Neural-network predictions for known or invented materials (not calculations):

Task: estimate the ML-r2SCAN+rVV10 result for the (100) surface of BaY2Te4 (space group I422).
Answer: ionization potential (IP) 5.3 eV

Q: What does ML-r2SCAN+rVV10 give for the (001) surface of RbCoHfS3 (space group P21/m)?
A: The ionization potential (IP) is 2.3 eV.

Q: What does ML-r²SCAN give for InGaP2O8(001) (space group C2/m, #12)?
A: The ionization potential (IP) is 6.9 eV.

Task: estimate the ML-r²SCAN result for the (110) surface plane of LiMgH3 (lithium magnesium hydride) (space group C2/m, #12).
Answer: ionization potential (IP) 5.7 eV

Task: estimate the ML-r²SCAN result for wurtzite-derived Mg2PN3(100).
Answer: ionization potential (IP) 3.8 eV

Q: What does ML-r2SCAN+rVV10 give for the (11-1) surface plane of AgHgCl3 (silver mercury chloride) (space group C2, #5)?
A: The ionization potential (IP) is 6.8 eV.

Q: What does ML-r²SCAN give for Ga2BaSe2S2(010) (space group Cccm, #66)?
A: The ionization potential (IP) is 4.2 eV.

Q: What does ML-r2SCAN+rVV10 give for the (110) surface of C12H17BrO2 (space group P-1)?
A: The ionization potential (IP) is 5.5 eV.

Q: What does ML-r2SCAN+rVV10 give for the (010) surface plane of Na2Sc2USe6 (sodium scandium uranium selenide) (space group Iba2, #45)?
A: The ionization potential (IP) is 4.8 eV.

Q: What does ML-r²SCAN give for BaSiAs2(110) (space group I-42d, #122)?
A: The ionization potential (IP) is 3.9 eV.

Q: What does ML-r2SCAN+rVV10 give for intermetallic Rb2LiInBi2(010) (space group Ibam, #72)?
A: The ionization potential (IP) is 2.1 eV.

Q: What does ML-r²SCAN give for Cd3V2Na2SO11(021) (space group Cmcm, #63)?
A: The ionization potential (IP) is 5.9 eV.

Task: estimate the ML-r²SCAN result for the (01-12) surface plane of MgGa2C2 (magnesium gallium carbide) (space group P-3m1, #164).
Answer: ionization potential (IP) 3.9 eV

Q: What does ML-r²SCAN give for the (001) surface of NaSrGd2AlTiO8 (space group P-421m)?
A: The ionization potential (IP) is 4.1 eV.

Q: What does ML-r²SCAN give for the (01-12) surface of Li2ThP2 (space group P-3m1)?
A: The ionization potential (IP) is 4.2 eV.

Q: What does ML-r²SCAN give for GaGeSe3(10-11) (space group P-31m, #162)?
A: The ionization potential (IP) is 5.9 eV.